Calculated results with some random noise added

{"formula": "4H-SiC", "case": "substitutional C on the Si sublattice next to a Ti atom occupying a Si site", "xc": "approximate HSE06", "E(0/-1) − E_VBM [eV]": 3.4}